* OsZn2 in Cmce, orthorhombic, (110) face: ML-r²SCAN+rVV10 work function 4.48 eV
* Zr3CoC4 in Immm, orthorhombic, (112) face: ML-r²SCAN+rVV10 work function 3.67 eV
* LaMg5Zn2 in Immm, (011) surface: ML-DFT-r2SCAN work function 3.11 eV
* Ir7N2 in P-3m1, trigonal, (01-13) face: ML-DFT-r2SCAN work function 5.53 eV
* Ti3AsO3 in P63/m, (10-10) surface: ML-DFT-r2SCAN work function 4.11 eV
* Sn4Si in P2/m, monoclinic, (100) face: ML-DFT-r2SCAN work function 4.39 eV
* CoCu in P63/mmc, (10-10) surface: ML-DFT-r2SCAN work function 4.70 eV
* Sr3Pd4H11 in Pm, monoclinic, (11-2) face: ML-DFT-r2SCAN work function 3.39 eV
* TiPt4As3 in I4/mcm, tetragonal, (211) face: ML-DFT-r2SCAN work function 4.81 eV
* Au5AgIn3 in P63/mcm, hexagonal, (0001) face: ML-r²SCAN+rVV10 work function 4.45 eV
* Y6PdGe2 in P-62m, hexagonal, (30-31) face: ML-DFT-r2SCAN work function 3.17 eV
* W7S in R-3m, rhombohedral, (01-15) face: ML-DFT-PBEsol work function 4.54 eV